Estimates, from a fitted model

Columns: ML-estimated energy of formation [eV/atom]; ML-estimated atomic volume Ω [Å³]
CoGaO$_{3}$: -1.77, 9.30
CoAs$_{0.2}$S$_{0.8}$O$_{4}$: -1.52, 11.81
Dy$_{2}$Li$_{8}$O$_{13}$Zr$_{3}$: -3.11, 10.90
In6Sb: -0.04, 27.4
O$_{4}$Pd$_{2}$Se: -0.76, 14.14
GaTi: -0.48, 15.97
Cs$_{2}$KTmCl$_{6}$: -2.51, 33.6
BeCl$_{4}$Rb$_{2}$: -2.12, 28.6